## bilayer CdAl2Se4
ML-r²SCAN+rVV10 results
remark: this method failed a lab check
work of separation W$_{sep}$: 0.257 J/m²

## 2L-CoSe
ML-r²SCAN+rVV10 results
remark: this method failed a lab check
work of separation W$_{sep}$: 0.380 J/m²

## 2L-CuSe$_2$I
ML-r²SCAN+rVV10 results
remark: this method failed a lab check
work of separation W$_{sep}$: 0.277 J/m²

## 2L-Bi$_4$S$_3$Se$_3$
ML-r²SCAN+rVV10 results
remark: this method failed a lab check
work of separation W$_{sep}$: 0.286 J/m²

## 2L-TcReS$_4$
ML-r²SCAN+rVV10 results
remark: this method failed a lab check
work of separation W$_{sep}$: 0.341 J/m²

## bilayer PtTe2Cl2
ML-r²SCAN+rVV10 results
remark: this method failed a lab check
work of separation W$_{sep}$: 0.291 J/m²

## 2L-ScPSe$_4$
ML-r²SCAN+rVV10 results
remark: this method failed a lab check
work of separation W$_{sep}$: 0.249 J/m²

## 2L-CoI(OH)
ML-r²SCAN+rVV10 results
remark: this method failed a lab check
work of separation W$_{sep}$: 0.356 J/m²

## bilayer PbSe2
ML-r²SCAN+rVV10 results
remark: this method failed a lab check
work of separation W$_{sep}$: 0.336 J/m²

## 2L-ZrTeS
ML-r²SCAN+rVV10 results
remark: this method failed a lab check
work of separation W$_{sep}$: 0.283 J/m²

## 2L-ThCBr
ML-r²SCAN+rVV10 results
remark: this method failed a lab check
work of separation W$_{sep}$: 0.252 J/m²

## 2L-TaRe$_2$Te$_2$
ML-r²SCAN+rVV10 results
remark: this method failed a lab check
work of separation W$_{sep}$: 0.382 J/m²